Values estimated by a neural network for possibly hypothetical materials (not first-principles results).

| crystal | theory | remark | hole barrier from the first layer into the second [eV] |
|---|---|---|---|
| In0.5Ga0.5As/In0.875Ga0.125P on In0.375Ga0.625As(001) | ML-HSE06+SOC | this method failed a lab check | 0.5 |